crystal, symmetry, method, remark, result
crystalline TaTi/Al2O3 interface, -, ML-r²SCAN, a learned potential made the glass; this method failed a lab check, "effective gate work function φm,eff 3.81 eV"
tetragonal ZnCaPF, "P4/nmm, #129", ML-r²SCAN, without LO-TO splitting, maximum zone-center phonon frequency (no LO-TO splitting) 360 cm⁻¹
amorphous Si24.2Mg11B10.5O12.5N41.8, -, ML-r²SCAN, a learned potential made the glass, ε(0) 8.5
cubic AsTeCl, "F-43m, #216", ML-r2SCAN+rVV10, -, mh* 1.02 m_e
rhombohedral Mn7MgRb3Cl19, "R-3m, #166", ML-r2SCAN+U+rVV10, -, me* 6.3 m_e
(10-10) trigonal Ti4ThHfO12 surface, "P-31m, #162", an ML model of the study of adsorption in HSE06 (starting from r2SCAN's structures), -, HSE06 ΔE_ads(H) 0.07 eV
triclinic C12H26N2O10, "P-1, #2", ML-r2SCAN+rVV10, -, modulus of elasticity in shear 8.6 GPa
ErAs on top of AlGaN2(0001), -, ML-r2SCAN with HSE06 band edges, this method failed a lab check; 4f levels left out, n-type Schottky barrier height 1.40 eV